ML-estimated Debye temperature Θ_D [LuBr3 (lutetium bromide)] = 140 kelvin

ML-estimated Debye temperature Θ_D [Ge7Ta10] = 350 kelvin